crystal & symmetry & functional & remark & ω_max(Γ) [cm^-1] \\
\hline
CsHf2O6Y & R3, No. 146 & ML-r2SCAN & without LO-TO splitting & 724 \\